compound	method	electron barrier [eV]
Bi(0001) on Y2O3(110) (bixbyite structure)	ML-r2SCAN+rVV10 with HSE06 band edges	3.09
V(110) on V2O5(001) (shcherbinaite structure)	ML-r2SCAN+rVV10 with HSE06 band edges	0.31
barium(110) bonded to bismuth oxychloride (001)	ML-r2SCAN+rVV10 with HSE06 band edges	-0.15
potassium(110) bonded to layered boron nitride-structured boron nitride (0001)	ML-r2SCAN+rVV10 with HSE06 band edges	1.13
Pt3Sn(111) on NaTaO3(010) (orthorhombic perovskite structure)	ML-r2SCAN+rVV10 with HSE06 band edges	0.94
Tl(0001) on WO3(001) (monoclinic tungsten trioxide structure)	ML-r2SCAN+rVV10 with HSE06 band edges	0.28
cobalt aluminide (110) bonded to calcium fluoride (110)	ML-r2SCAN+rVV10 with HSE06 band edges	3.82
CoAl(110) on Zr-ended SrZrO3(010) (orthorhombic perovskite structure)	ML-r2SCAN+rVV10 with HSE06 band edges	1.98
lead(001) bonded to magnesium titanate (10−14)	ML-r2SCAN+rVV10 with HSE06 band edges	0.95
CuZn(110) bonded to niobium pentoxide (110)	ML-r2SCAN+rVV10 with HSE06 band edges	0.95
Co(0001) on Ta2O5(110) (B-type pentoxide structure)	ML-r2SCAN+rVV10 with HSE06 band edges	1.75
ruthenium aluminide (110) bonded to lead fluoride (111)	ML-r2SCAN+rVV10 with HSE06 band edges	2.31
palladium(111) bonded to calcium tungstate (001)	ML-r2SCAN+rVV10 with HSE06 band edges	1.77
Ni(001) on NaTaO3(010) (orthorhombic perovskite structure)	ML-r2SCAN+rVV10 with HSE06 band edges	0.43
silver(111) bonded to β-gallia-structured gallium oxide (010)	ML-r2SCAN+rVV10 with HSE06 band edges	1.49
Rh(001) on SnO2(101) (rutile structure)	ML-r2SCAN+rVV10 with HSE06 band edges	0.27